Properties predicted by machine learning.

| formula | symmetry | case | functional | remark | result |
|---|---|---|---|---|---|
| ZrMn2CoAgF12 | P-3 | - | ML-r2SCAN+U | - | K0 38.6 GPa |
| InCrTe₂ | #164 | (0001)-oriented surface | ML-r2SCAN+rVV10 | - | work function Φ 3.84 eV |
| two-layer HgPSe₃ | - | - | ML-r2SCAN+rVV10 | this method failed a lab check | W_sep 0.272 J m-2 |
| GaN/a-Ga₀.₆Ti₀.₄O₁.₇ interface | - | - | ML-r2SCAN with hybrid band edges | a learned potential made the glass; this method failed a lab check | electron injection barrier 1.17 eV |
| MoTl/a-SiO₂ | - | - | ML-r²SCAN | a learned potential made the glass | rigid work of separation 0.14 J m-2 |
| tetragonal ZrSiSe(001) grown on cubic Rb₂SnCl₆(100) | - | - | ML-r2SCAN+rVV10 | this method failed a lab check | ideal work of separation 0.19 J m-2 |
| BaAl2GeN4 | P3121 | - | ML-HSE | - | estimated band-gap energy 3.93 eV |
| LaPdAl₃ | #107 | neutral palladium vacancy (V_Pd), μ_Pd at the Pd-rich limit | ML-r²SCAN | - | energy of formation 2.81 eV |
| PbSe | Fm-3m | Sm on Pb's site | ML-HSE | further charges may be stable; 4f levels left out | (0/+) donor level above the valence band 0.72 eV |
| GdAg₂Zn₂V₃O₁₂ | #142 | - | ML-r²SCAN | - | estimated band-gap energy 2.21 eV |
| tetragonal CdSnAs₂(101)/rock-salt LiF(100) heterostructure, lattice match 2 | - | - | ML-r2SCAN+rVV10 with HSE06 band edges | - | valence band discontinuity ΔEv (positive if higher in CdSnAs₂) 4.94 eV |
| Sb(0001) on MgGa2O4(001) (spinel structure) | - | - | ML-r2SCAN+rVV10 with HSE06 band edges | - | n-type barrier height 1.91 eV |
| Rb2Ru7Au2O20 | Pm | - | ML-r²SCAN | - | estimated band-gap energy 0.00 eV |
| Cmcm Y3Ge4(001) on Pnna GeAsSe(001) | - | - | ML-r2SCAN+rVV10 with HSE06 band edges | this method failed a lab check | n-type barrier height 1.00 eV |
| Ta₂IrIn | #99 | - | ML-r²SCAN | - | plasma frequency ωp 4.32 eV |
| Ga₃BiO₆ | #9 | - | ML-r2SCAN+rVV10 | - | estimated band-gap energy 3.46 eV |